Neither calculated nor measured, every value below is a machine-learned model's estimate of what the named method would find. Some random noise has been added.

The best-site segregation energy that surrogate r²SCAN assigns to an interface between PtGe (MnP type) and Si(111) containing substitutional sulfur (remark: an idealized interface) is -1.4 eV.
For reference, the surrogate r²SCAN bulk-to-interface segregation energy for boron at a site normally held by Si at the interface of SiGe(110) with an overlayer of Hf₅Si₃ (remark: an idealized interface) is -0.8 eV.
The entry for the N_i defect at the plane of contact between Sb (arsenic type) and Si(100) (remark: an idealized interface) records the surrogate r²SCAN segregation energy per atom (most stable interface position minus a position inside the semiconductor) as about -0.97 eV.
The surrogate r²SCAN value of the interfacial segregation energy for a single tantalum interstitial at the boundary between Si(100) and a film of Al₂Mg₂O₅ (remark: an idealized interface; a learned potential made the glass) is -0.6 eV.
The surrogate r²SCAN+rVV10 result for the separation energy per unit area (after relaxation, impurity kept on the side that minimizes the energy) of LaB₆(111) covered first with nitrogen at a coverage of 0.57 ML and then with Bi(0001) (remark: this method has passed no lab check, and failed one on pairs that react) is 0.7 J/m^2.
With exchange and correlation described by surrogate HSE06, the association energy for neutral defects (isolated defects minus complex) for tellurium substituting for oxygen next to nitrogen in an interstitial position in GaInO₄Zn (P2/m, monoclinic, ordered alloy) is 0.6 eV.
This section concerns B_Si-C_Si in zinc-blende Si0.5Ge0.5 (F-43m, No. 216, atomically ordered alloy), whose association energy (neutral pair from neutral constituents, positive if bound) in surrogate HSE06 is about -0.6 eV.
Estimated relaxed interfacial work of separation for an interface holding 7.4e14 atoms/cm² of manganese between TiN(001) and rutile-type TiO₂(100) (remark: this method failed a lab check: a work of adhesion's change between two substrates) (surrogate r²SCAN+rVV10): 1.6 J/m^2.
What does surrogate r²SCAN+rVV10 give for the work of separation (relaxed, with the impurity staying on whichever surface gives the lower energy) of the Pd(111)/MoO₂(100) stack with fluorine at a dose of 9.7e14 cm^-2 between the layers (remark: this method has passed no lab check, and failed one on pairs that react)? about 0.7 J/m^2.
Surrogate r²SCAN puts the film-substrate work of separation (including relaxation, with the impurity remaining on the surface where it is more stable) for Ru(0001)/MoO₂(1̄01) with an amount of chlorine equivalent to 1/4 ML between film and substrate (remark: not checked against measurements) at 0.48 J/m^2.
Question: For antimony occupying one Si site at the interface of Si(100) with an overlayer of ErLaO₃ (remark: an idealized interface; a learned potential made the glass), what is the interface segregation energy (referenced to the dopant inside the semiconductor, negative if the best interface site attracts it) in surrogate r²SCAN? Answer: -0.61 eV.
